According to ML-r2SCAN, trigonal Ta3Ag6Po4Os6Pd3 (space group P-3m1, No. 164) has an abs. cross section per particle volume (small sphere in water, 400–700 nm) of 11.4 μm²/μm³.

According to ML-r2SCAN, tetragonal RhPt9RuNi9 (space group P4/mmm, No. 123) has an abs. cross section per particle volume (small sphere in water, 400–700 nm) of 11.6 μm²/μm³.

According to ML-r2SCAN, trigonal AgMg3Hf5Sb3 (space group P-31m, No. 162) has an abs. cross section per particle volume (small sphere in water, 400–700 nm) of 14.1 μm²/μm³.

According to ML-r2SCAN, HfCo2Ga2 (space group P-4m2) has an abs. cross section per particle volume (small sphere in water, 400–700 nm) of 15.6 μm²/μm³.